Surrogate-model predictions

compound	symmetry	system	theory	result
fluorite-type calcium fluoride	-	Sn interstitial migration, neutral charge state	estimated DFT-r2SCAN	migration barrier 0.79 eV
α-quartz SiO2	P3221	Be on Si's site next to interstitial F	ML-DFT-HSE06	binding energy E$_b$ (positive means attraction) for Be$_\text{Si}$ (q = 0) + F$_\text{i}$ (q = 0) → (Be$_\text{Si}$-F$_\text{i}$) (q = 0) 1.95 eV